According to ML-r2SCAN meta-GGA, spinel mercury chromium selenide has an intrinsic resistivity at 300 K of 77 μΩ·cm.
At the ML-r2SCAN+rVV10 with HSE06 band edges level, monolayer h-BN on Ga(010) (remark: this method failed a lab check) shows an n-type SBH of 3.26 eV.
At the ML-r2SCAN meta-GGA level, triclinic Sr₂Al₃O₆F (space group P1̄) shows a hole eff. mass of 9.8 m_e.
At the ML-r2SCAN+rVV10 with HSE06 band edges level, interstitial Sb in Ga10SbP9 (space group Cm) (remark: further charges may be stable) shows a charge-state transition level (0/−) referenced to the VBM of 0.98 eV.
According to ML-r2SCAN meta-GGA, monoclinic Ca₅Ti₂N₆ (space group C2/m) has a me* of 0.85 m_e.
At the ML-r2SCAN meta-GGA level, Ti10In3S2 (space group Pmma) shows an intrinsic resistivity at 300 K of 158 μΩ·cm.
According to ML-r2SCAN meta-GGA, monoclinic Ni₄GeSi₂ (space group P2₁/m) has a plasma frequency of 4.23 eV.
According to ML-r2SCAN meta-GGA, the amorphous SiO₂/HfO₂ interface modified by an oxide layer of 75 at.% Po and 25 at.% Zr on a cation basis (remark: a learned potential made the glass; this method failed a lab check; the HfO2 is largely crystalline) has a change in threshold voltage of -0.782 V.
According to ML-r2SCAN with HSE06 band edges, Li_Zn in cubic zinc sulfide (space group F4̄3m) (remark: further charges may be stable) has a charge-state transition level (0/−) referenced to the VBM of 0.25 eV.
According to ML-HSE06 hybrid DFT, Hᵢ in monoclinic ErMoO₄F (space group P2₁/c) (remark: further charges may be stable; 4f levels left out) has a charge-state transition level (+/0) referenced to the VBM of 3.79 eV.
At the ML-r2SCAN meta-GGA level, the amorphous SiO₂/HfO₂ interface modified by an oxide layer of 50 at.% Eu and 50 at.% La on a cation basis (remark: a learned potential made the glass; this method failed a lab check; the HfO2 is largely crystalline) shows a change in threshold voltage of -0.547 V.
At the ML-r2SCAN+rVV10 level, Mg7GaSbTe7 (space group Pmm2) shows an estimated E_gap of 1.51 eV.
According to ML-r2SCAN meta-GGA, BeCu6PbSe8 (space group P4/mmm) has an estimated E_gap of 0.00 eV.
According to ML-r2SCAN+rVV10 with HSE06 band edges, the GaS(0001) [P6₃/mmc]/GeSe(100) [Pnma] heterojunction has a valence band offset of GaS with respect to GeSe of -1.17 eV.
At the ML-r2SCAN meta-GGA level, v_O⁰ in orthorhombic RaZrO₃ (space group P2₁2₁2₁) (under oxygen-rich conditions) shows a formation energy of 6.59 eV.
According to ML-RPBE, a (110) slab of tetragonal CeAu₄Mg₂ (space group I4/mmm) has an adsorption energy of atomic hydrogen at the GGA-RPBE level of -0.01 eV.